Surrogate-model predictions for real and hypothetical materials (not calculations).

We ran ML-HSE06 on ordered Cs0.75Li0.25Pb (Cmcm) and found that its electronic contribution to the dielectric constant is 9.5.
We ran ML-r2SCAN on Ca2Y2ZnSi4O14 (P-1) and found that its electronic contribution to the dielectric constant is 3.05.
When a neutral vacancy on the Se sublattice (V_{Se}) in InPSe2Zn2 (P3m1) (Se-rich chemical potentials) is calculated with ML-r2SCAN+rVV10, the energy of formation is 3.13 eV.
When a-Si0.59In0.31Y0.1OxNy (N/(N+O) = 0.63) is calculated with ML-r2SCAN+rVV10 (remark: a learned potential made the glass), the elastic modulus is 141 GPa.
When β-In0.5Al0.5GaO3/β-Ga2O3, strained to β-Al0.75Ga1.25O3 (010) is calculated with an ML model of a dielectric-dependent hybrid with spin–orbit coupling (remark: this method failed a lab check), the CBO (β-Ga2O3 relative to β-Al0.5In0.5GaO3) is 0.18 eV.
We ran ML-HSE06 on As2Ga2Zn (P21212) and found that its estimated energy band gap is 0.67 eV.
We ran ML-r2SCAN on the B2Ba2CuOsPt2 (210) surface (Pnma) and found that its work function Φ is 2.87 eV.
We ran ML-r2SCAN on S as a dilute alloying solute in W (Pm-3n) and found that its enthalpy of dissolution of the solute from its elemental form is 2.31 eV.
We ran ML-r2SCAN+rVV10 on a-N74Zr26 (mass density 2.143 g cm⁻³) (remark: a learned potential made the glass) and found that its elastic modulus is 137 GPa.
When monolayer SnSe supported on HfTe2 is calculated with ML-r2SCAN+rVV10 with HSE06 band edges (remark: this method failed a lab check), the E_c − E_F at the interface is 1.44 eV.
When a-Ag23Se77 is calculated with ML-r2SCAN+rVV10 (remark: a learned potential made the glass), the formation energy is 0.05 eV atom⁻¹.
When a-GaTmO3 on top of InGaAs2 is calculated with ML-r2SCAN with hybrid band edges (remark: a learned potential made the glass; this method failed a lab check; 4f levels left out), the conduction band discontinuity (GaTmO3 minus InGaAs2) is 1.84 eV.
We ran ML-r2SCAN and r2SCAN+rVV10 on ordered BeCd1.5Hg0.5Te3 (Pbam) and found that its ε_s is 12.1.
When a-Se88Sn12 is calculated with ML-r2SCAN+rVV10 (remark: a learned potential made the glass), the formation energy is -0.03 eV atom⁻¹.
We ran ML-r2SCAN+rVV10 with HSE06 band edges on P4/mmm TaRu(101) on Pbcm CaNb2O4(010) (remark: this method failed a lab check) and found that its E_c − E_F at the interface is 2.08 eV.
We ran ML-r2SCAN on CP2Ti4 (Pbam) and found that its free-carrier plasma frequency is 2.52 eV.
We ran ML-r2SCAN+rVV10 on monolayer WSSe (S side down) on ZrSiTe and found that its unrelaxed work of adhesion is 0.28 J/m2.
We ran ML-r2SCAN on a-Ti0.49Al0.41Y0.1OxNy (N/(N+O) = 0.19) (remark: a learned potential made the glass) and found that its static dielectric constant is 19.7.
When Au2Cu2HfInZn2 (P4mm) is calculated with ML-r2SCAN, the shear modulus μ is 31.5 GPa.
When a neutral N vacancy in ScGa2N3 (Imm2) (N-rich) is calculated with ML-r2SCANh, the energy of formation is 3.42 eV.
We ran ML-r2SCAN on Hf7O16Te (P21) and found that its shear modulus μ is 89 GPa.
We ran ML-r2SCAN with HSE06 band edges on CaSi/ZnO(000-1) (remark: this method failed a lab check) and found that its E_c − E_F at the interface is -0.05 eV.
When AgBa8P5 (P1) is calculated with ML-HSE06, the electronic contribution to the dielectric constant is 8.9.
When Al2Ca2Ru2Sr (Immm) is calculated with ML-r2SCAN, the electron-phonon resistivity at 300 K is 33.2 μΩ cm.